Within ML-r2SCAN shifted to the HSE06 gap, rubidium tetrafluoroborate in P63, #173 is found to have a predicted offset of the absorption onset above the band gap of 0.60 eV.
Within ML-r2SCAN+U shifted to the HSE06 gap, ZnGaFeF9 in Immm is found to have a predicted offset of the absorption onset above the band gap of 0.14 eV.
Ba3ZnGe2O8 in P-3m1, #164 was studied in ML-r2SCAN shifted to the HSE06 gap, where its predicted offset of the absorption onset above the band gap equals 0.25 eV.
Zr3Te4Se2I6 in C2/m, #12 was studied in ML-r2SCAN+rVV10 shifted to the HSE06 gap, where its predicted offset of the absorption onset above the band gap equals 0.23 eV.
Ca3SnS4 in P4/mmm, #123 was studied in ML-r2SCAN shifted to the HSE06 gap, where its predicted offset of the absorption onset above the band gap equals 0.02 eV.
Within ML-r2SCAN+rVV10 shifted to the HSE06 gap, Al14H13N3O in P21, #4 is found to have a predicted offset of the absorption onset above the band gap of 0.24 eV.
C10H19TiO in P21, #4 was studied in ML-r2SCAN+rVV10 shifted to the HSE06 gap, where its predicted offset of the absorption onset above the band gap equals 0.06 eV.
Within ML-r2SCAN shifted to the HSE06 gap + spin-orbit coupling, Ba2CaUO6 in P21/c, #14 is found to have a predicted offset of the absorption onset above the band gap of 0.54 eV.
Fe3Pb2W(PO4)6 in R3, #146 was studied in ML-r2SCAN+U shifted to the HSE06 gap, where its predicted offset of the absorption onset above the band gap equals 0.12 eV.
Within ML-r2SCAN+U shifted to the HSE06 gap, BaSr3Mn6Cu4Pb2O20 in P-1, #2 is found to have a predicted offset of the absorption onset above the band gap of 0.23 eV.
Within ML-r2SCAN shifted to the HSE06 gap, CsTi2(AsO4)3 in R-3c is found to have a predicted offset of the absorption onset above the band gap of 0.10 eV.
ZnCo3Nb2O9 in P3c1, #158 was studied in ML-r2SCAN+U shifted to the HSE06 gap, where its predicted offset of the absorption onset above the band gap equals 0.17 eV.
Mg3SiO5 in I4/mcm was studied in ML-r2SCAN shifted to the HSE06 gap, where its predicted offset of the absorption onset above the band gap equals 0.33 eV.
SrZn3Sn4O12 in Im-3, #204 was studied in ML-r2SCAN shifted to the HSE06 gap, where its predicted offset of the absorption onset above the band gap equals 0.54 eV.
Within ML-r2SCAN shifted to the HSE06 gap, CsIn(HPO4)2 in P21/c, #14 is found to have a predicted offset of the absorption onset above the band gap of 0.88 eV.
Within ML-r2SCAN shifted to the HSE06 gap, Ca4SrAu2O8 in I4/mmm, #139 is found to have a predicted offset of the absorption onset above the band gap of 1.02 eV.